Machine-learned estimates follow: all values approximate what the named method would give, and none is a calculation or measurement. Some random noise has been added.

Property: solute segregation energy (energy with the dopant at its preferred interface site less that with it in the semiconductor); system: an interstitial Mo atom at the boundary between Si(111) and a film of Nb3In (remark: an idealized interface); surrogate r2SCAN value: -2.8 eV.
In the case of interstitial Zr placed at the V-on-SiGe(110) interface (remark: an idealized interface), the interfacial dopant segregation energy from surrogate r2SCAN is -3.1 eV.
The dopant segregation energy that surrogate r2SCAN assigns to the F_i defect at the junction of C49-TiSi2 and SiGe(001) (remark: an idealized interface) is about -1.29 eV.
When an interstitial F atom placed at the ScB12-on-Si(001) interface (remark: an idealized interface) is treated with surrogate r2SCAN, the interfacial segregation energy (energy at the preferred interface site, taking the semiconductor interior as zero) is -1.88 eV.
For substitutional P at the ZrSi/Ge(110) interface (remark: an idealized interface), the interface segregation energy (lowest-energy interface site minus semiconductor bulk site) at the surrogate r2SCAN level of theory is -1.7 eV.
For the Li (bcc)/SiGe(110) interface with substitutional Sb on the Si site (remark: an idealized interface), we find the surrogate r2SCAN solute segregation energy (energy with the dopant at its preferred interface site less that with it in the semiconductor) to be -1.7 eV.
The segregation energy (negative when the best interface site is more stable than a site inside the semiconductor) for the Ta interstitial at the K (bcc)/Si(001) interface (remark: an idealized interface), according to surrogate r2SCAN, is -1.23 eV.
The surrogate r2SCAN result for the bulk-to-interface transfer energy (dopant energy at the best interface site minus that in the semiconductor) of substitutional Te where VSi2 (CrSi2 type) meets Ge(110) (remark: an idealized interface) is about -2.61 eV.
In the case of the Mo3Ge/Ge(110) interface with one N atom in place of a host Ge atom (remark: an idealized interface), the segregation energy (dopant energy at the best interface site minus that inside the semiconductor) from surrogate r2SCAN is about -2.27 eV.
Surrogate r2SCAN predicts the dopant segregation energy (best interface site relative to the semiconductor interior, negative if the interface is preferred) for Se occupying one Si site at the junction of Ta2B and Si(001) (remark: an idealized interface) to be about -1.6 eV.
Checked the surrogate r2SCAN segregation energy (dopant energy at the best interface site minus that inside the semiconductor) for Na at an interstitial site in the interfacial region of Rh2Si/Si(110) (remark: an idealized interface) and got -1.34 eV.
The surrogate r2SCAN value of the dopant segregation energy (positive if the dopant prefers the semiconductor interior to every interface site) for the Pt_i defect at the interface of amorphous Lu0.8Ti0.2O1.6 on Si(001) (remark: an idealized interface; a learned potential made the glass) is about -0.2 eV.
Density functional theory with surrogate r2SCAN puts the segregation energy for Bi on the Si sublattice at the plane of contact between LaRh2 and SiGe(001) (remark: an idealized interface) at about -1.44 eV.
Note that the surrogate r2SCAN interfacial segregation energy (energy at the preferred interface site, taking the semiconductor interior as zero) for the Sc_i defect located at the SiGe(001)/EuSi2 boundary (remark: an idealized interface) is about -2.6 eV.
This section concerns the La (fcc)/Si(111) interface with the B_Si substitutional defect (remark: an idealized interface), whose interface segregation energy in surrogate r2SCAN is about -1.2 eV.
This section concerns B on a host lattice site sitting between the amorphous ScTaO4 film and the Si(001) surface (remark: an idealized interface; a learned potential made the glass), whose segregation energy in surrogate r2SCAN is about 0.0 eV.
If you need the energy of segregation (dopant at the optimal interface site minus dopant in the semiconductor) for the Fe_i defect placed at the GdSi (FeB type)-on-SiGe(001) interface (remark: an idealized interface), surrogate r2SCAN gives -3.3 eV.
